* Cs4ZnP2 (R-3m): ML-r²SCAN + spin-orbit coupling valence-band spin-splitting energy 0.0 meV
* Ba3GeSe4 (Pmm2): ML-r²SCAN + spin-orbit coupling valence-band spin-splitting energy 29.3 meV
* C20H14NiN16S2 (P-1): ML-r²SCAN + spin-orbit coupling valence-band spin-splitting energy 0.0 meV
* Sr2MgTe3O12 (R-3m): ML-r²SCAN + spin-orbit coupling valence-band spin-splitting energy 0.0 meV
* Ba3Mg2Cu2Sb4 (P6_3mc): ML-r²SCAN + spin-orbit coupling valence-band spin-splitting energy 0.0 meV
* langbeinite-type Ba2Zr2Si3O12: ML-r²SCAN + spin-orbit coupling valence-band spin-splitting energy 0.4 meV
* K2Be3GeAs4 (Cc): ML-r²SCAN + spin-orbit coupling valence-band spin-splitting energy 0.2 meV
* BaCu2SnSe4 (CBTSe) (I222): ML-r²SCAN + spin-orbit coupling valence-band spin-splitting energy 0.0 meV
* Sr2ONI (I-4m2): ML-r²SCAN + spin-orbit coupling valence-band spin-splitting energy 0.3 meV
* Cs7KCdBrCl9 (P2_1/c): ML-r²SCAN + spin-orbit coupling valence-band spin-splitting energy 0.0 meV
* Mg3N2 (magnesium nitride) (Ia-3): ML-r²SCAN + spin-orbit coupling valence-band spin-splitting energy 0.0 meV
* Sr4NpP5 (I4): ML-r²SCAN + spin-orbit coupling valence-band spin-splitting energy 0.8 meV